Calculated results with some random noise added

crystal  space group  case  theory  result
cubic diamond (C)  -  Mg on C's site next to a vacancy of C  approximate HSE06  stabilization energy of the pair in Mg_C(-1) + v_C(0) → Mg_C–v_C(-1) 8.66 eV
4H-carborundum  -  Ge incorporated on the Si sublattice neighboring vanadium incorporated on the Si sublattice  approximate HSE06  pairing energy (Fermi energy at the valence band edge, isolated defects minus complex) 0.13 eV
hexagonal GaN  -  Ge on Ga's site next to Li on Ga's site  approximate HSE06  fixed-charge binding energy for Ge_Ga(+1) + Li_Ga(-2) → Ge_Ga–Li_Ga(-1) 0.66 eV
diamond cubic Si  Fd-3m  substitutional C on the Si site adjacent to the P-on-Si substitution  approximate HSE06  fixed-charge binding energy for C_Si(0) + P_Si(+1) + e⁻ → C_Si–P_Si(0) -0.1 eV
polar orthorhombic HfO2  Pca21  1NN complex of the Sr-on-Hf substitution with one Sr atom in place of a host Hf atom  approximate HSE06  binding energy with pair and constituents neutral 0.53 eV
HfZrO4  Pc  La on Zr's site next to Mg on Hf's site, an ordered alloy  approximate HSE06  reaction energy gain for La_Zr(-1) + Mg_Hf(-2) → La_Zr–Mg_Hf(-3) -0.07 eV
wurtzite AlN  -  single N vacancy next to an interstitial H atom  approximate HSE06  binding energy of the neutral pair 3.33 eV
beta-Ga2O3  -  substitutional Li on the Ga site and substitutional Fe on the Ga site on neighbouring sites  approximate HSE06  stabilization energy of the pair in Fe_Ga(+1) + Li_Ga(+1) → Fe_Ga–Li_Ga(+2) 0.03 eV